Wherever a method is named below, the value is a machine-learned estimate of what it would give, not a calculation or measurement. Some random noise has been added.

Note on Hf-terminated HfB2(0001) (aluminium diboride structure) covered first with 1.3e15 atoms/cm² of C and then with Pb(111) (remark: not checked against measurements): relaxed work of separation (impurity left on the energetically preferred surface) with estimated r2SCAN meta-GGA is about 0.8 J/m².
Based on estimated r²SCAN+rVV10, the relaxed separation work (lower of the values for leaving the impurity on the film or on the substrate) for Ta(110) on MgO(110) (rock salt structure) with 12.6 Si atoms per square nanometre between them (remark: this method failed a lab check: a work of adhesion's change between two substrates) is estimated at about 1.9 J/m².
Within the estimated r2SCAN meta-GGA approximation, the relaxed work of separation (impurity left on the energetically preferred surface) for Mo(110) in contact with HfO2(001) (tetragonal zirconia structure) across an interface containing O at an areal density of 6.3 nm^-2 (remark: not checked against measurements) takes the value 1.7 J/m².
For MoC(10-11) (tungsten carbide structure) coated with K(110), with a sheet density of 1.1e15 C atoms per cm² at the boundary (remark: this method has passed no lab check, and failed one on pairs that react), the relaxed work of separation (cost per unit area of detaching the film, with the impurity on the more favourable face) expected from estimated r²SCAN+rVV10 is about 1.0 J/m².
Evaluating the relaxed work of separation (impurity left on the energetically preferred surface) for the interface between Mg(0001) and V-terminated V3Si(001) (A15 structure) containing 3.7 atoms/nm² of S (remark: this method has passed no lab check, and failed one on pairs that react) with estimated r²SCAN+rVV10 gives 1.3 J/m².
Q: What is the estimated r²SCAN+rVV10 impurity-modified work of separation for In(101) on SrO(001) (rock salt structure) with C at a dose of 1.3e15 cm^-2 where the two meet (remark: this method failed a lab check: a work of adhesion's change between two substrates)? A: 0.68 J/m².
The table lists the estimated r2SCAN meta-GGA relaxed work of separation for the Ir(111)/HfO2(111) (baddeleyite structure) boundary decorated with C at 9.2 atoms per nm² (remark: not checked against measurements) as about 1.0 J/m².
We report the estimated r2SCAN meta-GGA relaxed interfacial work of separation for Ta(110) on Ti5Si3(10-10) (Mn5Si3 structure) with C impurities at 9.2e14 cm⁻² where the two meet (remark: not checked against measurements) as 3.49 J/m².
Checked the estimated r2SCAN meta-GGA relaxed work of separation (impurity left on the energetically preferred surface) for a layer of NiAl(110) on a substrate of LiAlO2(100) (γ-LiAlO2 structure) with 2.3 atoms/nm² of Cl sandwiched between them (remark: not checked against measurements) and got about 0.1 J/m².
If you need the work of separation (relaxed separated slabs minus the joined interface, per unit area, with the impurity on its preferred side) for Li(110) on N-terminated Ta2N(-12-11) (ε-Fe2N structure) with F at 1/3 monolayer coverage between them (remark: not checked against measurements), estimated r2SCAN meta-GGA gives about 2.0 J/m².
The short answer is that the estimated r²SCAN+rVV10 film-substrate work of separation (including relaxation, with the impurity remaining on the surface where it is more stable) for Os(0001)/TiSi2(010) (C54 structure) with N at 6.2 atoms per nm² between film and substrate (remark: this method has passed no lab check, and failed one on pairs that react) is about 2.8 J/m².
Q: What is the estimated r2SCAN meta-GGA work of separation after relaxation for the interface between K(110) and Hf-terminated HfB2(0001) (aluminium diboride structure) containing 6.3 atoms/nm² of Cl (remark: not checked against measurements)? A: 0.5 J/m².
At the estimated r²SCAN+rVV10 level, the interfacial work of separation (both surfaces relaxed, impurity retained by the one that binds it more strongly) for Cu(001)/W5Si3(101) (W5Si3 structure) with 7.7 atoms/nm² of Cl between film and substrate (remark: this method has passed no lab check, and failed one on pairs that react) is about 1.1 J/m².
Entry for the Mo(110)/Ti-terminated TiB2(0001) (aluminium diboride structure) interface with 2.4 atoms of Si per square nanometre (remark: this method has passed no lab check, and failed one on pairs that react): estimated r²SCAN+rVV10 separation energy per unit area (after relaxation, impurity kept on the side that minimizes the energy) = about 4.58 J/m².
Based on estimated r²SCAN+rVV10, the film-substrate work of separation (including relaxation, with the impurity remaining on the surface where it is more stable) for Ag(111) on SrO(001) (rock salt structure) with an amount of S equivalent to 0.83 ML where the two meet (remark: this method failed a lab check: a work of adhesion's change between two substrates) is estimated at about 0.78 J/m².
We consider Cu(001) on TaB(111) (CrB structure) with S at 1/4 monolayer coverage between them (remark: this method has passed no lab check, and failed one on pairs that react), for which the estimated r²SCAN+rVV10 interfacial work of separation is 1.6 J/m².
Result for Al2O3(0001) (corundum structure) coated with Ag(111), with H at 1/2 monolayer coverage at the boundary (remark: not checked against measurements), estimated r2SCAN meta-GGA level, work of separation: 0.1 J/m².
Within the estimated r2SCAN meta-GGA approximation, the relaxed adhesion energy (work per area to split the interface, minimized over which surface keeps the impurity) for the Cr(110)/Pd2Si(11-21) (Fe2P structure) boundary decorated with B at 0.56 monolayer coverage (remark: not checked against measurements) takes the value 2.9 J/m².
